* MoO2(010) [P21/c] deposited on NbSe3(10-1) [P21/m]: ML-r²SCAN+rVV10 (remark: this method failed a lab check) interfacial work of separation 0.28 J m-2
* Pd2Ge(10-10) [P-62m] deposited on Mo2N(001) [I41/amd]: ML-r²SCAN+rVV10 (remark: this method failed a lab check) interfacial work of separation 2.94 J m-2
* R-3m Pt3Te4(0001) on P-43m Cu3TaSe4(110), fit 2: ML-r²SCAN+rVV10 (remark: this method failed a lab check) interfacial work of separation 0.48 J m-2
* SrGa4O7(100) [C2/c] deposited on GaAs(110) [F-43m]: ML-r²SCAN+rVV10 (remark: this method failed a lab check) interfacial work of separation 1.26 J m-2
* FeAl6(100) [Cmcm] deposited on Y3GaO6(110) [Cmc21]: ML-r²SCAN+rVV10 (remark: this method failed a lab check) interfacial work of separation 1.48 J m-2
* Pm-3m VIr3(110) on F-43m GaAs(110), fit 2: ML-r²SCAN+rVV10 (remark: this method failed a lab check) interfacial work of separation 3.40 J m-2
* Ba3V2O8(0001) [R-3m] deposited on CoF2(100) [P42/mnm]: ML-r²SCAN+rVV10 (remark: this method failed a lab check) interfacial work of separation 0.28 J m-2
* I4/mmm XeF2(101) on Fm-3m Al(110): ML-r²SCAN+rVV10 (remark: this method failed a lab check) interfacial work of separation 4.06 J m-2